IIRC the ML-estimated bandgap of La3LuO6 is around 5.1 electron-volts.
IIRC the ML-estimated electron affinity χ of Sn0.648Ge0.162Se2 is around 4.56 eV.
IIRC the ML-estimated formation enthalpy of BaP6 is around -0.55 eV per atom.
IIRC the ML-estimated bandgap of Cu2ZnSn0.6Ge0.4S4 is around 1.6 electron-volts.
IIRC the ML-estimated elastic modulus of VC0.61N0.39 is around 457 GPa.
IIRC the ML-estimated melting point of HNO2 [No. 221] is around 230 K.
IIRC the ML-estimated thermal expansion coefficient α of Na0.94Ti0.3Ni0.7O2 is around 15.9 ppm/K.
IIRC the ML-estimated bandgap of In0.4Ga0.4As0.6P0.6 is around 1.0 electron-volts.
IIRC the ML-estimated formation enthalpy of Rb2NbPdBr4Cl5 is around -1.45 eV per atom.
IIRC the ML-estimated bandgap of In2B(TaO4)3 is around 4.6 electron-volts.
IIRC the ML-estimated formation enthalpy of Sm3SbO7 is around -3.28 eV per atom.
IIRC the ML-estimated H_V of CeSb6 [No. 221] is around 1.5 GPa.